README: all listed values are machine-learned estimates of what the stated method would give and should not be cited as calculations or measurements. Some random noise has been added.

Density functional theory with ML-HSE06 puts the pairing energy for neutral defects (positive = bound) for the Bi_Ge–Co_Ge complex in α-germanium at about 1.46 eV.
The ML-HSE06 number for the stepwise interstitial binding energy of a complex of one vacancy and three Se on adjoining lattice sites in diamond cubic elemental silicon (Fd-3m) with an extra N atom between lattice sites attached (remark: all defects neutral) is about 1.5 eV.
The entry for the F_i defect where Sc3RuC4 meets Si(110) (remark: an idealized interface) records the ML-r²SCAN segregation energy (dopant energy at the best interface site minus that inside the semiconductor) as -2.9 eV.
Note that the ML-HSE06 binding energy (positive if they attract) (between neutral defects) for a tungsten–sodium defect pair (W(Ge)–Na(Ge)) in zinc-blende Si0.5Ge0.5 (alloy with ordered site occupancy) is 1.0 eV.
The predicted separation energy per unit area (after relaxation, impurity kept on the side that minimizes the energy) for Pt(111) bonded to Ga-terminated 211 MAX-structured Ti2GaC(0001) with 14.1 atoms/nm² of P in between (remark: this method has passed no lab check, and failed one on pairs that react), using ML-r2SCAN+rVV10, is 1.2 J/m^2.
[ML-HSE06] The E$_b$ (> 0 is attractive) for neutral pair from neutral constituents for the W-H pair (W$_{Si}$–H$_{i}$) in diamond cubic Si is about 2.2 eV.
Based on ML-HSE06, the trap binding energy (last interstitial only, all species neutral, positive if trapped) for Ge containing one F atom in an interstitial position attached to the vacancy-centred GaV cluster is estimated at about 1.8 eV.
Modelling a P-for-Ge substitution adjacent to the vanadium interstitial in rutile GeO2 (P42/mnm) with ML-HSE06, one finds that the E_bind (positive if bound) for neutral defects is about 1.89 eV.
